Surrogate-model predictions

With surrogate HSE06, we obtain for Sn on Hf's site next to interstitial Be in monoclinic HfO2 [P21/c] (remark: shallow levels aren't counted) an ε(0/2-) − Ev of 4.89 eV.
With estimated HSE06, we obtain for a defect pair of an interstitial Mn atom and a substitutional Be impurity at the Si site in 4H-SiC a complex binding energy for (Be_Si–Mn_i) (q = +2) from Be_Si (q = 0) + Mn_i (q = +2) (energy cost of separating the pair) of 3.13 eV.